Surrogate-model predictions

Calculations on R-3m NaRhO2(10-14) on F-43m YNiBi(110) with estimated r²SCAN+rVV10 yield a work of separation of 2.02 J/m².